Formula & Symmetry & System & Method & Remark & Result \\
\hline
Ba3As2O8(01-12) [R-3m]/ZnGa2Te4(100) [I-4] interface & - & - & ML-r2SCAN+rVV10 & this method failed a lab check & work of separation 0.30 J/m² \\
melt-quenched amorphous SiAlMgBOxNy (Si:Al:Mg:B = 61:15:13:11, O:N = 61:39) & - & - & ML-r2SCAN & a learned potential made the glass & static dielectric constant 6.90 \\
ScGaTe4SeO & P21/m, #11 & - & ML-r2SCAN+rVV10 & without LO-TO splitting & highest zone-center phonon frequency 537 cm⁻¹ \\
Ta2FePtSn2 & I-42d, #122 & H interstitial defect, in the growth that favours it most & ML-r2SCAN with HSE06 band edges & further charges may be stable & formation energy with Fermi level in mid gap 1.11 eV \\
amorphous Y0.7Sc0.3O1.5/InGaAs2 interface & - & - & ML-r2SCAN with hybrid band edges & a learned potential made the glass; this method failed a lab check & electron barrier 2.68 eV \\
LuPtIn & P-62m & (11-21) surface & ML-r2SCAN & - & surface energy 1.21 J/m² \\
TcNiSi2 & P2/m, #10 & (110) slab & ML-r2SCAN & - & surface energy 1.78 J/m² \\
LiPuO2 & P21/c, #14 & - & ML-r2SCAN & - & hole mass 12.1 m_e \\
Ni2TaAl & P63/mmc, #194 & (21-30) slab & ML-r2SCAN & - & work function 4.49 eV \\
Sn2GeSe3 & Immm & - & ML-r2SCAN & - & resistivity at 300 K 64 μΩ cm \\
ScAl4C4 & P-3m1, #164 & (01-13) slab & ML-r2SCAN & - & work function 4.24 eV \\
CsNaMo2W2O12 & I41/amd & - & ML-r2SCAN+U & - & formation energy -2.17 eV per atom \\
Ge(110) covered by Ta3Au & - & - & ML-r2SCAN with HSE06 band edges & this method failed a lab check & electron barrier 0.53 eV \\
Be2B4C5 & I-4m2 & - & ML-r2SCAN & - & resistivity at 300 K 13.2 μΩ cm \\
Pt & Fm-3m, #225 & isolated Ca solute atom & ML-r2SCAN & - & heat of solution from its element -2.30 eV \\
NiCoO3 & Fddd & - & ML-r2SCAN+U & - & shear modulus 88 GPa \\
C14H8Se2 & P21/c, #14 & - & ML-HSE06 & - & estimated band gap 3.24 eV \\
ordered Ba0.75Ca0.25F2 & I4/mmm, #139 & - & ML-HSE06 & - & estimated band gap 8.63 eV \\
Ru3Cu gate electrode on amorphous HfSiO4, with 4.5 interfacial O atoms per nm² & - & - & ML-r2SCAN & a learned potential made the glass & unrelaxed work of separation 1.27 J/m² \\
Mg6Ga5Ge & Cmmm, #65 & interchange of one Mg atom and one Ge atom, charge: 0 & ML-r2SCAN & - & energy to exchange two nearby atoms 0.18 eV \\
NaMgAs(101) [P4/nmm]/ScNiBi(110) [F-43m] stack & - & - & ML-r2SCAN+rVV10 with HSE06 band edges & - & valence offset (film less substrate) -1.39 eV \\
CuZn3InS5 & P1, #1 & Al-on-Zn substitution & ML-HSE06 & further charges may be stable & transition level above valence band (+1/0) 2.17 eV \\
SrMn2PdP2 & Pmc21, #26 & - & ML-r2SCAN & - & formation energy -0.86 eV per atom \\
Na2Se(111) [Fm-3m]/SrZnO2(001) [Pnma] interface & - & - & ML-r2SCAN+rVV10 & this method failed a lab check & work of separation 0.67 J/m² \\